Crystal	Symmetry	Case	Theory	Remark	Result
Si–As–Te glass (7 at.% Si, 23 at.% As and 70 at.% Te)	-	-	ML-r2SCAN+D3	a learned potential made the glass	formation energy per atom 0.10 eV per atom
Cu (001) bonded to La₂O₃ (0001) (A-type sesquioxide type)	-	-	ML-r2SCAN+rVV10 with HSE06 band edges	-	n-type Schottky barrier 2.04 eV
Sc₄Hf₂C₅	P2/m, monoclinic	-	ML-DFT-r2SCAN	-	plasma frequency ω_p 2.65 eV
Na2Ge3S4	C2/m	-	ML-HSE06 with spin-orbit coupling	-	predicted bandgap energy 1.34 eV
In₀.₈₇₅Ga₀.₁₂₅As₀.₈₇₅Sb₀.₁₂₅/Hg₀.₀₆₂₅Cd₀.₅₆₂₅Mg₀.₃₇₅Se interface, (001) orientation, at the in-plane lattice constant of GaSb	-	-	ML-HSE06 + spin-orbit coupling	this method failed a lab check	conduction band offset (Hg₀.₀₆₂₅Cd₀.₅₆₂₅Mg₀.₃₇₅Se relative to In₀.₈₇₅Ga₀.₁₂₅As₀.₈₇₅Sb₀.₁₂₅) 0.58 eV
CsLiTe	P4/nmm	Mg on Li's site, in the growth that favours it most	ML-r2SCAN+rVV10 with HSE06 band edges	further charges may be stable	defect formation energy with E_F halfway between the VBM and CBM -0.16 eV
SnRuSe	P2₁/c, monoclinic	-	ML-DFT-HSE06	-	predicted bandgap energy 0.05 eV
CaSr₂V₂O₈	R3̄m, rhombohedral	-	ML-DFT-r2SCAN	-	G 39.7 GPa
Sr(001) on YF3(111) (β-YF3 structure)	-	-	ML-r2SCAN+rVV10	this method failed a lab check	interfacial work of separation 0.72 J/m2
amorphous La55Mg45 oxide	-	-	ML-r2SCAN with HSE06's shift	a learned potential made the glass; this method failed a lab check	predicted Tauc band gap 4.93 eV
Al₀.₅₇Si₀.₃₁Y₀.₁₂Ox glass	-	-	ML-DFT-r2SCAN	a learned potential made the glass	formation energy per atom -3.14 eV per atom
MnPd₁₄Sn	P4/mmm, tetragonal	manganese–palladium anti-site defect pair, charge: 0	ML-DFT-r2SCAN	-	ΔE for site exchange of a nearby atom pair 0.03 eV
Ra₅SrFe₄Sc₂Si₃O₂₁	P2, monoclinic	-	ML-r2SCAN+U	-	predicted bandgap energy 2.65 eV
LiNdCu₂O₄	P4₂/mmc, tetragonal	neutral v_Li, lithium chemical potential at its upper limit	ML-DFT-r2SCAN	-	formation energy E_f 3.23 eV
Mn₂AlVRh	P321, trigonal	-	ML-DFT-r2SCAN	-	plasma frequency ω_p 2.58 eV
amorphous SiO₂/HfO₂ with a mixed-oxide dipole layer (75% P, 25% Nd)	-	-	ML-DFT-r2SCAN	a learned potential made the glass; this method failed a lab check; the HfO2 is largely crystalline	threshold-voltage change (ΔV_TH) -0.495 V
hexagonal Ru (101̄0)/orthorhombic Si₂CN₄ (100) contact	-	-	ML-r2SCAN+rVV10 with HSE06 band edges	this method failed a lab check	n-type Schottky barrier 3.27 eV
BaSbO₂Cl	Cmcm, orthorhombic	Na_Ba, at the chemical potential limit most favorable to the defect	ML-r2SCAN with HSE06 band edges	further charges may be stable	defect formation energy with E_F halfway between the VBM and CBM 0.01 eV
Cu (111) bonded to SiO₂ (001) (α-cristobalite structure)	-	-	ML-r2SCAN+rVV10 with HSE06 band edges	-	n-type Schottky barrier 3.45 eV
amorphous Si68Y32 oxynitride with 20% N	-	-	ML-DFT-r2SCAN	a learned potential made the glass	predicted E_g including tail states 3.81 eV
MgSc₂ON₂	P2₁/m, monoclinic	-	ML-DFT-r2SCAN	-	m_e* 0.56 m₀
orthorhombic SrRuO₃ (010)/tetragonal K₂MgH₄ (001) contact	-	-	ML-r2SCAN+rVV10 with HSE06 band edges	this method failed a lab check	n-type Schottky barrier 1.70 eV
In₀.₆₈₇₅Al₀.₃₁₂₅As₀.₈₇₅P₀.₁₂₅/InGaP (62.5% In) interface, (001) orientation, at the in-plane lattice constant of InP	-	-	ML-HSE06 + spin-orbit coupling	this method failed a lab check	conduction band offset (In₀.₆₂₅Ga₀.₃₇₅P relative to In₀.₆₈₇₅Al₀.₃₁₂₅As₀.₈₇₅P₀.₁₂₅) 0.09 eV
Ti₂Mo₃CoAl₂	C2/m, monoclinic	-	ML-DFT-r2SCAN	-	plasma frequency ω_p 2.42 eV
Pm-3m TmIn3(110) on P-3m1 HfS2(0001)	-	-	ML-r2SCAN+rVV10 with HSE06 band edges	this method failed a lab check; 4f levels left out	n-type Schottky barrier 0.20 eV
Zr₀.₅₂Mg₀.₂₈Al₀.₁₂B₀.₀₈Ox glass	-	-	ML-DFT-r2SCAN	a learned potential made the glass	static relative permittivity 17.1
monolayer PbI2 on Zr(0001)	-	-	ML-r2SCAN+rVV10 with HSE06 band edges	this method failed a lab check	n-type Schottky barrier 1.22 eV
ZrCoSn	P4/nmm, tetragonal	-	ML-DFT-r2SCAN	-	compression modulus 116 GPa
Zn₀.₂₅Cd₀.₅Mg₀.₂₅Se/InGaAs (6.25% In) interface, (001) orientation, at the in-plane lattice constant of GaAs	-	-	ML-HSE06 + spin-orbit coupling	this method failed a lab check	conduction band offset (In₀.₀₆₂₅Ga₀.₉₃₇₅As relative to Zn₀.₂₅Cd₀.₅Mg₀.₂₅Se) 0.14 eV
Ni (111) bonded to Ti-ended Ti₃SiC₂ (0001) (312 MAX type)	-	-	ML-r2SCAN+rVV10	this method failed a lab check	interfacial work of separation 5.30 J/m2
HfTaVN	P4/nmm, tetragonal	neutral Va_N, nitrogen chemical potential at its upper limit	ML-DFT-r2SCAN	-	formation energy E_f 4.14 eV
AlMo₂(BO₃)₃	C2/c, monoclinic	(110) facet	ML-r2SCAN+U	-	surface energy γ 1.33 J/m2